Surrogate-model predictions

The Re_{Si}-Si_{O} complex in sinoite (disilicon dinitride oxide) was studied in surrogate HSE06 hybrid DFT, where its binding energy (positive if they attract) (Re_Si(+1) + Si_O(0) → Re_Si–Si_O(+1)) equals 2.63 eV. Boron incorporated on the zinc sublattice next to lutetium incorporated on the indium sublattice in IGZO (InGaZnO4) [No. 10] (ordered alloy) was studied in estimated HSE06 hybrid DFT, where its binding energy (positive if they attract) (between neutral defects) equals 0.14 eV. The Pt_{Si}-Cr_{i} complex in Si (silicon) was studied in ML-predicted HSE06 hybrid DFT, where its binding energy (positive if they attract) (Pt_Si(0) + Cr_i(+1) → Pt_Si–Cr_i(+1)) equals 0.85 eV. B on Hf's site next to interstitial N in monoclinic HfO2 [P21/c] was studied in ML-predicted HSE06 hybrid DFT, where its binding energy (positive if they attract) (between neutral defects) equals 3.67 eV. Within ML-estimated HSE06 hybrid DFT, the C_{P}-F_{P} complex in InP (indium(III) phosphide) is found to have a binding energy (positive if they attract) (Fermi level at mid-gap) of 0.71 eV. Within ML-HSE06 hybrid DFT, the Se_{O}-Zn_{Si} complex in hafnon (hafnium orthosilicate) is found to have a binding energy (positive if they attract) (between neutral defects) of 3.26 eV. Within ML-predicted HSE06 hybrid DFT, Sb on Ga's site next to Zr on Ga's site in zinc-blende GaAs [F-43m] is found to have a binding energy (positive if they attract) (Fermi level at the conduction band's bottom) of -0.15 eV. Within ML-estimated HSE06 hybrid DFT, the As_{Al}-C_{O} complex in theta-aluminum oxide is found to have a binding energy (positive if they attract) (As_Al(0) + C_O(-2) → As_Al–C_O(-2)) of 1.46 eV.